tetragonal CsPd₄Ti₂Si₁₀Te₂ [P-4m2]
functional: ML-r2SCAN+rVV10
Fermi-level density of states: 0.27 per eV per atom

tetragonal Mn₂NiAs₂ [P-4m2]
functional: ML-r2SCAN meta-GGA
Fermi-level density of states: 0.33 per eV per atom